Rough figures, taken from calculations and perturbed at random

crystal & symmetry & system & functional & remark & result \\
\hline
tetragonal SrTiO3 & - & scandium atom occupying a titanium lattice site paired with a scandium atom occupying a titanium lattice site (Sc(Ti)–Sc(Ti)) & approximate HSE06 & sensitive to the host's soft mode; the perfect host can distort, which the reference lacks & pairing energy (isolated defects minus complex) for Sc(Ti)⁻ + Sc(Ti)⁻ → (Sc(Ti)–Sc(Ti))²⁻ 0.05 eV \\
alpha-Al2O3 & - & chlorine atom occupying an oxygen lattice site paired with a carbon atom occupying an aluminum lattice site (Cl(O)–C(Al)) & approximate HSE06 & C_Al–Cl_O can rearrange into a lower defect & (2+/+) level relative to the valence band maximum 4.25 eV \\
monoclinic HfO2 & - & yttrium atom occupying a hafnium lattice site paired with a tungsten atom occupying a hafnium lattice site (Y(Hf)–W(Hf)) & approximate HSE06 & - & pairing energy (isolated defects minus complex) for W(Hf)⁰ + Y(Hf)⁻ → (W(Hf)–Y(Hf))⁻ -0.02 eV \\
cubic Y2O3 & Ia-3 & Si on Y's site next to interstitial H & approximate HSE06 & - & (2+/0) level relative to the valence band maximum 3.62 eV \\
InGaZnO4 & P2/m, No. 10 & fluorine interstitial paired with a nitrogen atom occupying an oxygen lattice site (F(i)–N(O)), ordered alloy & approximate HSE06 & N_O–F_i(+1) can rearrange into a lower defect; the host may rearrange around N_O–F_i(+1); N_O–F_i(0) can rearrange into a lower defect; the host may rearrange around N_O–F_i(0); N_O–F_i can rearrange into a lower defect & (+/0) level relative to the valence band maximum 2.09 eV \\
monoclinic ZrO2 & P21/c & Cl on O's site next to Si on Zr's site & approximate HSE06 & Cl_O–Si_Zr(+5) can rearrange into a lower defect; Cl_O–Si_Zr(+5) may not be converged; the host may rearrange around Cl_O–Si_Zr(+3); the host may rearrange around Cl_O–Si_Zr(+5) & (5+/3+) level relative to the valence band maximum 0.34 eV \\
4H-SiC & - & gallium atom occupying a silicon lattice site paired with a beryllium atom occupying a silicon lattice site (Ga(Si)–Be(Si)) & approximate HSE06 & - & pairing energy (isolated defects minus complex) for Be(Si)⁻ + Ga(Si)⁻ → (Be(Si)–Ga(Si))²⁻ -0.83 eV \\
BeO & P63mc & N migration by the interstitial mechanism, wurtzite, charge -3 & approximate r2SCAN & - & three-dimensional migration energy 3.26 eV \\